These calculated values have been blurred a little, so none is exact

## monoclinic HfO2 (P21/c), C on O's site next to Mg on Hf's site
approximate hybrid DFT (HSE06) results
remark: the host may rearrange around C_O–Mg_Hf(+4); C_O–Mg_Hf(+4) may not be converged
(2+/4+) level relative to the valence band maximum: 2.5 eV

## bixbyite In2O3 (Ia-3), Ga on In's site next to a vacancy of In
approximate hybrid DFT (HSE06) results
(-/0) level relative to the valence band maximum: 1.71 eV

## monoclinic zirconium(IV) oxide (P2₁/c, #14), carbon-nitrogen pair (CO–NO)
approximate hybrid DFT (HSE06) results
remark: a level of C_O–N_O may be missing
(2+/3+) level relative to the valence band maximum: 2.75 eV

## cubic Y2O3 (Ia-3), F on O's site next to interstitial O
approximate hybrid DFT (HSE06) results
remark: F_O–O_i(-1) has rearranged away from the named sites; F_O–O_i(-2) has rearranged away from the named sites; at or just beyond a band edge in HSE06
(2-/-) level relative to the valence band maximum: 5.94 eV

## diamond cubic Si (Fd-3m), As on Si's site next to Sb on Si's site
approximate hybrid DFT (HSE06) results
(0/+) level relative to the valence band maximum: 0.98 eV

## diamond-cubic germanium, phosphorus-sulfur pair (PGe–SGe)
approximate hybrid DFT (HSE06) results
remark: at or just beyond a band edge in HSE06
(-/+) level relative to the valence band maximum: 0.84 eV

## hexagonal lanthanum sesquioxide (P3̄m1, #164), hafnium-hydrogen pair (Hf_La–Hᵢ)
approximate hybrid DFT (HSE06) results
(0/2+) level relative to the valence band maximum: 3.95 eV

## wurtzite gallium mononitride (P6₃mc, #186), silicon-vacancy pair (SiGa–VGa)
approximate hybrid DFT (HSE06) results
(0/+) level relative to the valence band maximum: 0.79 eV

## ordered Hf₀.₅Zr₀.₅O₂ (Pc, #7), tantalum-yttrium pair (TaHf–YZr), compositionally ordered alloy
approximate hybrid DFT (HSE06) results
remark: some electrons of Ta_Hf–Y_Zr(-3) may be the host's own; some electrons of Ta_Hf–Y_Zr(-4) may be the host's own
(4-/3-) level relative to the valence band maximum: 5.41 eV

## tungstenite (tungsten(IV) sulfide) (P6₃/mmc, #194), titanium dopant on a tungsten site (TiW)
approximate hybrid DFT (HSE06) results
(-/0) level relative to the valence band maximum: 0.36 eV

## monoclinic gallium sesquioxide, indium-vacancy pair (InGa–VGa)
approximate hybrid DFT (HSE06) results
remark: In_Ga–v_Ga(+1) can rearrange into a lower defect; In_Ga–v_Ga can rearrange into a lower defect; the host may rearrange around In_Ga–v_Ga(+1)
(0/+) level relative to the valence band maximum: 0.15 eV

## wurtzite aluminium nitride (P6₃mc, #186), yttrium-vacancy pair (YAl–VAl)
approximate hybrid DFT (HSE06) results
remark: Y_Al–v_Al can rearrange into a lower defect
(-/0) level relative to the valence band maximum: 1.82 eV